These calculated values have been blurred a little, so none is exact

According to approximate HSE06 hybrid DFT, substitutional N on the O site complexed with substitutional Si on the Hf site (N(O)–Si(Hf)) in monoclinic hafnium oxide (#14) (remark: N_O–Si_Hf(+5) can rearrange into a lower defect; N_O–Si_Hf(+4) has rearranged away from the named sites) has a (5+/4+) CTL below the CBM of 5.79 eV.
At the approximate HSE06 hybrid DFT level, an O vacancy (V(O)) in θ-alumina (#12) shows a (0/−) CTL below the CBM of -0.07 eV.
According to approximate HSE06 hybrid DFT, the O self-interstitial complexed with the O self-interstitial (Oᵢ–Oᵢ) in c-indium oxide has a (0/2−) CTL below the CBM of 0.13 eV.
At the approximate HSE06 hybrid DFT level, substitutional N on the O site complexed with substitutional W on the Hf site (N(O)–W(Hf)) in ordered Hf₀.₅Zr₀.₅O₂ (#7) (ordered alloy) (remark: some electrons of N_O–W_Hf(-4) may be the host's own; some electrons of N_O–W_Hf(-5) may be the host's own; N_O–W_Hf(-5) may not be converged; a level of N_O–W_Hf may be missing) shows a (4−/5−) CTL below the CBM of 0.24 eV.
According to approximate HSE06 hybrid DFT, Si on the C site complexed with a F interstitial (Si(C)–Fᵢ) in 4H-silicon carbide (#186) has a (3+/+) CTL below the CBM of 2.91 eV.
According to approximate HSE06 hybrid DFT, substitutional Li on the Ga site (Li(Ga)) in wurtzite gallium nitride (#186) has a (+/0) CTL below the CBM of 2.78 eV.